monoclinic Cd2Na3O6Os in #12
functional: ML-HSE06
predicted minimum vertical gap between the valence and conduction bands: 2.48 eV

tetragonal AgBS4Zn2 in #121
functional: ML-r²SCAN + spin-orbit coupling
valence-band spin splitting Δ_v: 9.76 meV

orthorhombic K2Ni3Te4 in #72
functional: ML-r²SCAN+rVV10
min(E_non-FM) − E_FM: -9 meV per magnetic atom

CuAgScAl in F-43m
functional: ML-r²SCAN
remark: probably metallic, and in good metals electrons carry most of the heat
κ_L,min: 0.90 W m-1 K-1